Estimates from a network trained on simulations for possibly hypothetical materials.

the Al0.75Ga0.25N–In0.25Al0.75N heterointerface on a (10−10) AlN substrate was studied in ML-HSE06 + SOC (remark: this method failed a lab check), where its valence band offset of Al0.75Ga0.25N with respect to In0.25Al0.75N equals -0.48 eV. Within ML-HSE06 + SOC, the Al0.9375Ga0.0625As0.875P0.125–AlAs heterointerface on a (110) GaAs substrate (remark: this method failed a lab check) is found to have a valence band offset of Al0.9375Ga0.0625As0.875P0.125 with respect to AlAs of -0.01 eV. Within ML-HSE06 + SOC, Zn0.25Mg0.75S0.4375Te0.5625/Zn0.5Mg0.5Te on InP(001) (remark: this method failed a lab check) is found to have a valence band offset of Zn0.25Mg0.75S0.4375Te0.5625 with respect to Zn0.5Mg0.5Te of -0.57 eV. Within ML-HSE06 + SOC, the In0.125Ga0.875As–In0.5Ga0.5P heterointerface on a (001) GaAs substrate (remark: this method failed a lab check) is found to have a valence band offset of In0.125Ga0.875As with respect to In0.5Ga0.5P of 0.53 eV. In0.4375Ga0.5625As/In0.25Ga0.75As on GaP(001) was studied in ML-HSE06 + SOC (remark: this method failed a lab check), where its valence band offset of In0.4375Ga0.5625As with respect to In0.25Ga0.75As equals 0.06 eV. the GaAs0.875P0.125–AlAs0.5625Sb0.4375 heterointerface on a (001) AlAs0.357P0.643 substrate was studied in ML-HSE06 + SOC (remark: this method failed a lab check), where its valence band offset of GaAs0.875P0.125 with respect to AlAs0.5625Sb0.4375 equals -0.26 eV. the InAs–In0.5625Ga0.4375As0.875Sb0.125 heterointerface on a (001) InAs substrate was studied in ML-HSE06 + SOC (remark: this method failed a lab check), where its valence band offset of InAs with respect to In0.5625Ga0.4375As0.875Sb0.125 equals -0.22 eV. Within ML-HSE06 + SOC, the In0.25Ga0.75As0.1875Sb0.8125–InSb heterointerface on a (001) ZnSe0.9375Te0.0625 substrate (remark: this method failed a lab check) is found to have a valence band offset of In0.25Ga0.75As0.1875Sb0.8125 with respect to InSb of -0.34 eV. the In0.625Al0.375As–In0.5Al0.5As heterointerface on a (001) GaSb substrate was studied in ML-HSE06 + SOC (remark: this method failed a lab check), where its valence band offset of In0.625Al0.375As with respect to In0.5Al0.5As equals 0.03 eV. the In0.9375Ga0.0625As0.6875P0.3125–ZnSe0.875Te0.125 heterointerface on a (110) InP substrate was studied in ML-HSE06 + SOC (remark: this method failed a lab check), where its valence band offset of In0.9375Ga0.0625As0.6875P0.3125 with respect to ZnSe0.875Te0.125 equals 0.63 eV. Hg0.0625Mg0.9375S/Hg0.5Zn0.5S on ZnSe0.9375Te0.0625(001) was studied in ML-HSE06 + SOC (remark: this method failed a lab check), where its valence band offset of Hg0.0625Mg0.9375S with respect to Hg0.5Zn0.5S equals -1.00 eV. Within ML-HSE06 + SOC, the In0.75Ga0.25As–AlAs heterointerface on a (001) InAs substrate (remark: this method failed a lab check) is found to have a valence band offset of In0.75Ga0.25As with respect to AlAs of 0.26 eV. Within ML-HSE06 + SOC, the In0.125Ga0.875As–MgS heterointerface on a (001) GaAs substrate (remark: this method failed a lab check) is found to have a valence band offset of In0.125Ga0.875As with respect to MgS of 2.50 eV. the InAs–Ga0.5Al0.5As heterointerface on a (001) InP substrate was studied in ML-HSE06 + SOC (remark: this method failed a lab check), where its valence band offset of InAs with respect to Ga0.5Al0.5As equals 0.25 eV. Within ML-HSE06 + SOC, In0.8125Ga0.1875As/In0.6875Al0.3125As0.75P0.25 on In0.75Al0.25As(001) (remark: this method failed a lab check) is found to have a valence band offset of In0.8125Ga0.1875As with respect to In0.6875Al0.3125As0.75P0.25 of 0.22 eV. Cd0.3125Mg0.6875S/GaP0.125Sb0.875 on In0.486Ga0.514As(110) was studied in ML-HSE06 + SOC (remark: this method failed a lab check), where its valence band offset of Cd0.3125Mg0.6875S with respect to GaP0.125Sb0.875 equals -2.49 eV. Within ML-HSE06 + SOC, AlAs0.625Sb0.375/In0.25Al0.75As on GaSb(001) (remark: this method failed a lab check) is found to have a valence band offset of AlAs0.625Sb0.375 with respect to In0.25Al0.75As of 0.17 eV. Within ML-HSE06 + SOC, the InP–Al0.625Ga0.375As0.625Sb0.375 heterointerface on a (001) GaAs0.9375Sb0.0625 substrate (remark: this method failed a lab check) is found to have a valence band offset of InP with respect to Al0.625Ga0.375As0.625Sb0.375 of -0.58 eV. the Hg0.125Cd0.875S0.125Te0.875–Zn0.375Mg0.625Te heterointerface on a (001) CdS0.25Te0.75 substrate was studied in ML-HSE06 + SOC (remark: this method failed a lab check), where its valence band offset of Hg0.125Cd0.875S0.125Te0.875 with respect to Zn0.375Mg0.625Te equals 0.44 eV. In0.5Al0.1875Ga0.3125As/Cd0.125Mg0.875S0.625Se0.375 on InP(001) was studied in ML-HSE06 + SOC (remark: this method failed a lab check), where its valence band offset of In0.5Al0.1875Ga0.3125As with respect to Cd0.125Mg0.875S0.625Se0.375 equals 1.79 eV. the In0.6875Al0.3125P–Si0.96875Sn0.03125 heterointerface on a (001) In0.375Ga0.625As substrate was studied in ML-HSE06 + SOC (remark: this method failed a lab check), where its valence band offset of In0.6875Al0.3125P with respect to Si0.96875Sn0.03125 equals -0.55 eV. Within ML-HSE06 + SOC, the In0.75Al0.0625Ga0.1875As–In0.625Al0.375As0.6875Sb0.3125 heterointerface on a (001) In0.875Ga0.125As substrate (remark: this method failed a lab check) is found to have a valence band offset of In0.75Al0.0625Ga0.1875As with respect to In0.625Al0.375As0.6875Sb0.3125 of -0.16 eV. the In0.25Al0.6875Ga0.0625P–Al0.375Ga0.625Sb heterointerface on a (001) InAs substrate was studied in ML-HSE06 + SOC (remark: this method failed a lab check), where its valence band offset of In0.25Al0.6875Ga0.0625P with respect to Al0.375Ga0.625Sb equals -0.81 eV. the GaAs–InP0.6875Sb0.3125 heterointerface on a (001) InP substrate was studied in ML-HSE06 + SOC (remark: this method failed a lab check), where its valence band offset of GaAs with respect to InP0.6875Sb0.3125 equals -0.15 eV.